These calculated values have been blurred a little, so none is exact.

The binding energy Eb (energy cost of separating the pair) for neutral defects that approximate HSE assigns to the (In_{Ga} + Be_{Ga}) complex in wurtzite gallium(III) nitride (P63mc) is -0.14 eV.
Note on the (F_{i} + Zn_{In}) complex in bixbyite indium sesquioxide (Ia-3) (remark: Zn_In–F_i(0) can rearrange into a lower defect; the host may rearrange around Zn_In–F_i(0); Zn_In–F_i can rearrange into a lower defect; F_i can rearrange into a lower defect): binding energy Eb (energy cost of separating the pair) for neutral defects with approximate HSE is 0.6 eV.
The approximate HSE binding energy Eb (energy cost of separating the pair) for neutral defects for the (B_{Si} + Al_{Si}) complex in diamond cubic elemental silicon (Fd-3m) (remark: Al_Si–B_Si(0) may not be converged) is about 1.1 eV.
In this work, the binding energy Eb (energy cost of separating the pair) for neutral defects for the (Li_{i} + Sn_{Si}) complex in diamond cubic elemental silicon (Fd-3m) at the approximate HSE level is -0.71 eV.
Based on approximate HSE, the binding energy Eb (energy cost of separating the pair) for neutral defects for F on O's site next to Li on Zn's site in wurtzite ZnO (P63mc) (remark: a level of Li_Zn(0) may be missing; Li_Zn probably holds its hole too weakly here) is estimated at 2.69 eV.
In this work, the binding energy Eb (energy cost of separating the pair) for neutral defects for the (V_{Ge} + Sn_{Ge}) complex in zincblende Si0.5Ge0.5 (chemically ordered alloy) (remark: Sn_Ge–v_Ge(0) can rearrange into a lower defect; Sn_Ge(0) can rearrange into a lower defect; v_Ge(0) can rearrange into a lower defect) at the approximate HSE level is 0.38 eV.
Next is B on Ga's site next to interstitial H in wurtzite GaN (P63mc), where approximate HSE puts the binding energy Eb (energy cost of separating the pair) for neutral defects at about 1.7 eV.
The entry for the (Zn_{Ga} + In_{Ga}) complex in zincblende gallium(III) arsenide records the approximate HSE binding energy Eb (energy cost of separating the pair) for neutral defects as about 0.0 eV.
For the binding energy Eb (energy cost of separating the pair) for neutral defects for In on Ga's site next to S on As's site in zinc-blende GaAs (F-43m), the approximate HSE value is about 0.6 eV.
For the (W_{Hf} + Sc_{Hf}) complex in ordered Hf0.5Zr0.5O2 (Pc, chemically ordered alloy), the binding energy Eb (energy cost of separating the pair) for neutral defects at the approximate HSE level of theory is 2.37 eV.
For Ba on Hf's site next to Si on Hf's site in monoclinic HfO2 (P21/c) (remark: the host may rearrange around Ba_Hf–Si_Hf(0); the host may rearrange around Ba_Hf(0)), we find the approximate HSE binding energy Eb (energy cost of separating the pair) for neutral defects to be 2.99 eV.
Approximate HSE puts the binding energy Eb (energy cost of separating the pair) for neutral defects for the (Ti_{Al} + Be_{Al}) complex in w-aluminium nitride at 2.90 eV.
The approximate HSE functional places the binding energy Eb (energy cost of separating the pair) for neutral defects for Ca on Y's site next to a vacancy of Y in cubic Y2O3 (Ia-3) (remark: the host may rearrange around Ca_Y–v_Y(0)) at 1.29 eV.
We report the approximate HSE binding energy Eb (energy cost of separating the pair) for neutral defects for As on B's site next to Si on B's site in cubic BAs (F-43m) as -0.13 eV.
The approximate HSE functional places the binding energy Eb (energy cost of separating the pair) for neutral defects for the (V_{Sn} + Ga_{Sn}) complex in α-stannous oxide (P4/nmm) at about 0.39 eV.
